Estimates for ideal, clean interfaces

Fd3̄m ScNi₂ (111)/R3̄ BiI₃ (0001) interface; estimated r2SCAN+rVV10 (remark: this method failed a lab check: work of separation); work of separation 1.4 J/m²
Im3̄m Fe (100)/Immm V₃B₄ (110) interface; estimated r2SCAN+rVV10; work of separation 4.2 J/m²
Rh(001) on YSi(010) (CrB structure); estimated r2SCAN+rVV10 (remark: this method has passed no lab check, and failed one on pairs that react); work of separation 3.7 J/m²
Immm Nb₃B₄ (001)/P6₃/mcm Y₅Ge₃ (101̄0) interface; estimated r2SCAN+rVV10; work of separation 3.1 J/m²
Fm3̄m Co₂MnSi (110)/P4/mmm TaRu (110) interface; estimated r2SCAN+rVV10; work of separation 4.5 J/m²
Pm3̄m NbO (110)/P4/mmm TiAlN₂ (001) [rock salt (100)] interface; estimated r2SCAN+rVV10; work of separation 2.2 J/m²
Pd(111) on V2C(110) (ζ-Fe2N structure); estimated r2SCAN+rVV10 (remark: this method has passed no lab check, and failed one on pairs that react); work of separation 4.5 J/m²
P6₃/mmc NiAs (101̄0)/P3̄m1 SrMg₂Bi₂ (101̄1) interface; estimated r2SCAN+rVV10 (remark: this method failed a lab check: work of separation); work of separation 0.8 J/m²
P4₂/mnm MoO₂ (100)/P3₁21 GaPO₄ (0001) interface; estimated r2SCAN+rVV10 (remark: this method failed a lab check: work of separation); work of separation 1.5 J/m²
P4/nmm CaHBr(001) on Immm Li2PdO2(001); estimated r2SCAN+rVV10; work of separation 0.3 J/m²
P3̄m1 Ti₂O (0001)/F4̄3m ZnS (110) interface; estimated r2SCAN+rVV10 (remark: this method failed a lab check: work of separation); work of separation 2.7 J/m²
P6₃/mmc Ti₂InN (101̄0)/I4/mcm V₅Si₃ (100) interface; estimated r2SCAN+rVV10; work of separation 2.6 J/m²